Estimated by a model fitted to DFT

crystal	method	remark	result
Hf(0001) on VB(111) (CrB structure)	estimated r2SCAN+rVV10	this method has passed no lab check, and failed one on pairs that react	interface separation energy 4.64 J/m²
tetragonal MgSiAs₂(101)/orthorhombic KAuO₂(010)	estimated r2SCAN+rVV10	-	work of separation per unit area 0.48 J/m²
cubic Ni₃Ge(100)/cubic PbTiO₃(100)	estimated r2SCAN+rVV10	this method failed a lab check: work of separation	work of separation per unit area 2.56 J/m²
tetragonal Co₂B(110)/monoclinic SrSiO₃(101̄)	estimated r2SCAN+rVV10	this method failed a lab check: work of separation	work of separation per unit area 0.96 J/m²